Approximate values from a learned model for real and hypothetical materials (not calculations):

Compound; Space group; Theory; Interband part of Im ε(ω) at a photon energy of 5 eV
CuZr5S10; P1, triclinic; ML-DFT-r2SCAN; 7.35
Mn2AuGa3; Cm, monoclinic; ML-DFT-r2SCAN; 8.29
AlVIrRh; F-43m, cubic; ML-DFT-r2SCAN; 10.2
CaPd4Ag8; I4/mmm; ML-DFT-r2SCAN; 3.97
SrCu2Bi2; P4/nmm, tetragonal; ML-DFT-r2SCAN; 7.00
CaMg4Zn9; I4/mcm, tetragonal; ML-DFT-r2SCAN; 2.56
Ba3CaZn8Si2; I4/mmm, tetragonal; ML-DFT-r2SCAN; 4.78
SrPd4Sc2; I4/mcm; ML-DFT-r2SCAN; 7.40
Zn8Pd2Pt; Immm, orthorhombic; ML-DFT-r2SCAN; 6.15
BaSrPd2N2; P4mm, tetragonal; ML-r²SCAN+rVV10; 4.03
La5In2Cu5BPd3; C2; ML-DFT-r2SCAN; 6.94
Ni6Ga5In; Immm, orthorhombic; ML-DFT-r2SCAN; 10.8
Ba3Cu; P4/mmm, tetragonal; ML-DFT-r2SCAN; 2.36
Ba2CaPd4Ga3; P-4m2, tetragonal; ML-r²SCAN+rVV10; 4.72
Ba2ScSn4Sb3; P-4m2; ML-DFT-r2SCAN; 6.45
ErV2Ga4; I4/mmm, tetragonal; ML-DFT-r2SCAN; 12.3